Estimated by a model fitted to DFT

ML-estimated r2SCAN+rVV10 predicts that Cr(111)/VB$_{2}$(10-11) has a work of separation of 3.9 J/m2.